Machine-learning estimates, not calculations

R-3m Bi(01-15) on R-3m RbPrSe2(10-11)
functional: estimated r2SCAN+rVV10
remark: this method failed a lab check: work of separation
work of separation W_sep: 0.41 J/m^2

Fd-3m SrPd2(100) on I4/mmm TaNi2(001)
functional: estimated r2SCAN+rVV10
work of separation W_sep: 3.15 J/m^2